These calculated values have been blurred a little, so none is exact.

Next is the O-Mg pair (O$_{C}$–Mg$_{Si}$) in 4H-carborundum, where approximate DFT-HSE06 puts the binding energy of the complex for (Mg$_{Si}$-O$_{C}$)$^{+1}$ formed from Mg$_{Si}^{-1}$ + O$_{C}^{+2}$ (positive = bound) at 2.52 eV.
Density functional theory with approximate r²SCAN+rVV10 with HSE06 band edges puts the valence band offset of MoSe$_{2}$ with respect to WSTe for a WSTe/MoSe$_{2}$ heterobilayer (remark: this method failed a lab check: barrier for holes) at -0.91 eV.
In the case of the Ru(11$\bar{2}$1) GB with O_i at site 1, the average segregation energy per defect from approximate r²SCAN (Ansatz, on a learned potential's structure, mesh ang: 32) is -0.8 eV.
The valence band offset of WSi$_{2}$N$_{4}$ with respect to SiH that approximate r²SCAN+rVV10 with HSE06 band edges assigns to a SiH/WSi$_{2}$N$_{4}$ heterobilayer (remark: this method failed a lab check: barrier for holes) is about -0.67 eV.
What does approximate dielectric-dependent hybrid with spin–orbit coupling give for the conduction band offset of Ba$_{0.5}$Ca$_{0.5}$TiO$_{3}$ with respect to AgTaO$_{3}$ of an AgTaO$_{3}$/Ba$_{0.5}$Ca$_{0.5}$TiO$_{3}$ heterostructure on Ba$_{0.5}$Ca$_{0.5}$TiO$_{3}$(001) (remark: this method failed a lab check: barrier for electrons)? -0.28 eV.
Using approximate DFT-HSE06, we find that the binding energy of the complex for neutral pair from neutral constituents (positive = bound) for the Sn-Ga pair (Sn$_{Ge}$–Ga$_{Ge}$) in α-germanium is 0.05 eV.
Question: For H at an interstitial site (H$_{i}$) in ferroelectric orthorhombic hafnium(IV) oxide, what is the metastable (+1/0) CTL above the VBM in approximate DFT-HSE06? Answer: 5.46 eV.
If you need the (0/-1) CTL below the CBM for Mn on Ga's site next to P on N's site in wurtzite GaN (P63mc), approximate DFT-HSE06 gives about 0.76 eV.
In approximate DFT-r2SCAN, the W$_{sep}$ (unrelaxed) associated with NiTl on amorphous ZrO2 (remark: a learned potential made the glass) is about 0.48 J/m².
With exchange and correlation described by approximate DFT-r2SCAN, the (-2/-3) CTL above the VBM for the vacancy-Zr pair (Vac$_{O}$–Zr$_{La}$) in A-type lanthanum sesquioxide is about 4.53 eV.
Approximate r²SCAN+rVV10 with HSE06 band edges | Pm-3m MgAg(110) on P63/mmc Na3P(10-11) (remark: this method failed a lab check: a barrier's change between two metals on one substrate) | Schottky barrier Φ$_{n}$ | 0.3 eV
Modelling the H-Be pair (H$_{i}$–Be$_{Si}$) in 4H-carborundum (P6$_{3}$mc) with approximate DFT-HSE06, one finds that the binding energy of the complex for neutral pair from neutral constituents (positive = bound) is about 4.1 eV.
For the InAs/GaSb(001) heterostructure with an interfacial Ga atom replaced by Al (1.33×10¹⁴ atoms/cm²), the approximate DFT-HSE06 segregation energy E$_{seg}$ from the GaSb interior is -0.07 eV.
With exchange and correlation described by approximate DFT-HSE06, the binding energy of the complex for neutral pair from neutral constituents (positive = bound) for the Y-Hf pair (Y$_{Zr}$–Hf$_{Zr}$) in monoclinic zirconium(IV) oxide is 0.29 eV.
Applied to the F-Be pair (F$_{i}$–Be$_{Si}$) in 4H-carborundum (remark: Be_Si–F_i can rearrange into a lower defect), approximate DFT-HSE06 gives the binding energy of the complex for (Be$_{Si}$-F$_{i}$)$^{-1}$ formed from Be$_{Si}^{-2}$ + F$_{i}^{+1}$ (positive = bound) as 2.61 eV.
At the approximate DFT-HSE06 level, the binding energy of the complex for E$_{F}$ at the CBM (positive = bound) for the Zr-Al pair (Zr$_{Hf}$–Al$_{Hf}$) in o-hafnium(IV) oxide (Pca2$_{1}$) is -0.23 eV.
